- a-Mg62H38 (at.%, mass density 2.090 g cm⁻³): ML-r2SCAN+rVV10 (remark: a learned potential made the glass) elastic modulus (E) 58 GPa
- amorphous Si83B17 oxynitride with 53% N: ML-r2SCAN with HSE06's shift (remark: a learned potential made the glass; this method failed a lab check) estimated Tauc gap 5.0 eV